formula & method & remark & Young's modulus [GPa] \\
\hline
amorphous niobium zirconium tungsten lanthanum oxide (Zr/(Nb+Zr+W+La) = 0.29, W/(Nb+Zr+W+La) = 0.21, La/(Nb+Zr+W+La) = 0.13) & ML-r2SCAN+rVV10 & a learned potential made the glass & 71 \\
amorphous Hf68Lu24Ni8 oxide & ML-r2SCAN+rVV10 & a learned potential made the glass & 140 \\
amorphous Zr58Ca35Zn7 oxide & ML-r2SCAN+rVV10 & a learned potential made the glass & 109 \\
amorphous silicon phosphorus titanium oxide (P/(Si+P+Ti) = 0.33, Ti/(Si+P+Ti) = 0.15) & ML-r2SCAN+rVV10 & a learned potential made the glass & 61 \\
amorphous Zn36Ge25Al20W19 oxide & ML-r2SCAN+rVV10 & a learned potential made the glass & 71 \\
a-Sb–P–Te (48 at.% Sb, 29 at.% P and 23 at.% Te) & ML-r2SCAN+rVV10 & a learned potential made the glass & 29 \\
a-AlCaBON (27 at.% Al, 11.3 at.% Ca, 5.2 at.% B, 50.3 at.% O and 6.2 at.% N) & ML-r2SCAN+rVV10 & a learned potential made the glass & 105 \\
amorphous hafnium lead tantalum oxide (Pb/(Hf+Pb+Ta) = 0.22, Ta/(Hf+Pb+Ta) = 0.08) & ML-r2SCAN+rVV10 & a learned potential made the glass & 101 \\
amorphous Si10Te42In48 & ML-r2SCAN+rVV10 & a learned potential made the glass & 32 \\
amorphous Hf49Al29Zr22 oxynitride with 50% N & ML-r2SCAN+rVV10 & a learned potential made the glass & 162 \\
NiAlB amorphous alloy (atomic ratio Ni:Al:B = 80:10:10) & ML-r2SCAN & a learned potential made the glass; the modulus is about 15% above a fully relaxed glass's & 125 \\
a-In-W-O (cation ratio In:W = 57:43) & ML-r2SCAN+rVV10 & a learned potential made the glass & 67 \\